Predictions of a model fitted to DFT (not first-principles results).

With ML-r2SCAN, we obtain for the Si(111)–PtBi interface an interfacial energy γ of -0.28 J m⁻².